# Estimates from a network trained on simulations for known or invented materials (not calculations)

Ir(111) on Mg-terminated MgB₂(0001) (aluminium diboride type) was studied in ML-r2SCAN+rVV10, where its interface spacing equals 2.25 Å.
Within ML-r2SCAN+rVV10, Co(0001) on Ga₂O₃(112̄0) (corundum structure) is found to have an interface spacing of 1.49 Å.
Within ML-r2SCAN+rVV10, Na(110) on In₂O₃(110) (bixbyite structure) is found to have an interface spacing of 1.54 Å.
Within ML-r2SCAN+rVV10, Rh(001) on TaC(001) (rock salt type) is found to have an interface spacing of 1.97 Å.
Rh(111) on VN(001) (rock salt type) was studied in ML-r2SCAN+rVV10, where its interface spacing equals 2.04 Å.
Y(0001) on NaTaO3(001) (orthorhombic perovskite structure) was studied in ML-r2SCAN+rVV10, where its interface spacing equals 1.21 Å.
Os(0001) on TaSi₂(0001) (C40 type) was studied in ML-r2SCAN+rVV10, where its interface spacing equals 2.11 Å.
Bi(0001) on Ti-terminated Ti₃AlC₂(0001) (312 MAX type) was studied in ML-r2SCAN+rVV10, where its interface spacing equals 2.45 Å.
Within ML-r2SCAN+rVV10, Nb(110) on MoO₃(100) (molybdite type) is found to have an interface spacing of 1.19 Å.
Within ML-r2SCAN+rVV10, Ti(0001) on Al-ended Nb2AlC(0001) (211 MAX structure) is found to have an interface spacing of 2.27 Å.
Within ML-r2SCAN+rVV10, CoAl(110) on SrF2(110) (fluorite structure) is found to have an interface spacing of 2.25 Å.
Mg(0001) on LiCl(001) (rock salt type) was studied in ML-r2SCAN+rVV10, where its interface spacing equals 3.52 Å.
Within ML-r2SCAN+rVV10, Al₃Sc(111) on SrMoO₄(112) (scheelite type) is found to have an interface spacing of 1.25 Å.
Within ML-r2SCAN+rVV10, Sr(111) on CaO(001) (rock salt type) is found to have an interface spacing of 2.97 Å.
Within ML-r2SCAN+rVV10, TiAl(101) on CaMoO₄(001) (scheelite type) is found to have an interface spacing of 1.28 Å.
CuZn(110) on TeO₂(100) (paratellurite type) was studied in ML-r2SCAN+rVV10, where its interface spacing equals 2.07 Å.
Ta(110) on LiNbO₃(112̄0) (lithium niobate type) was studied in ML-r2SCAN+rVV10, where its interface spacing equals 1.23 Å.
Within ML-r2SCAN+rVV10, Rh(001) on Ni2Si(210) (Co2Si structure) is found to have an interface spacing of 1.55 Å.
Au(001) on ScN(001) (rock salt type) was studied in ML-r2SCAN+rVV10, where its interface spacing equals 2.48 Å.
Mg(0001) on LiNbO₃(112̄0) (lithium niobate type) was studied in ML-r2SCAN+rVV10, where its interface spacing equals 1.24 Å.
Ga(010) on MgF₂(110) (rutile type) was studied in ML-r2SCAN+rVV10, where its interface spacing equals 2.05 Å.
Pb(111) on V-ended V2AlC(0001) (211 MAX structure) was studied in ML-r2SCAN+rVV10, where its interface spacing equals 2.40 Å.
Ca(111) on IrSi(011) (MnP structure) was studied in ML-r2SCAN+rVV10, where its interface spacing equals 1.76 Å.
Within ML-r2SCAN+rVV10, Cd(0001) on ZrO₂(110) (polar orthorhombic hafnia structure) is found to have an interface spacing of 2.56 Å.
Na(110) on NaTaO₃(010) (orthorhombic perovskite type) was studied in ML-r2SCAN+rVV10, where its interface spacing equals 1.70 Å.
Within ML-r2SCAN+rVV10, Ga(010) on LaAlO₃(101̄0) (rhombohedral perovskite type) is found to have an interface spacing of 1.56 Å.
Mo(110) on HfSi(210) (FeB type) was studied in ML-r2SCAN+rVV10, where its interface spacing equals 1.93 Å.
Ni(001) on VC(110) (rock salt type) was studied in ML-r2SCAN+rVV10, where its interface spacing equals 1.54 Å.
Os(0001) on AlN(112̄0) (wurtzite type) was studied in ML-r2SCAN+rVV10, where its interface spacing equals 2.10 Å.
Within ML-r2SCAN+rVV10, Sr(111) on Pt₂Si(101) (ThH2 type) is found to have an interface spacing of 2.07 Å.
Within ML-r2SCAN+rVV10, Ag(111) on Y-terminated YB₂(112̄1) (aluminium diboride type) is found to have an interface spacing of 1.96 Å.
Tl(0001) on Mo₂B(101) (CuAl2 type) was studied in ML-r2SCAN+rVV10, where its interface spacing equals 2.09 Å.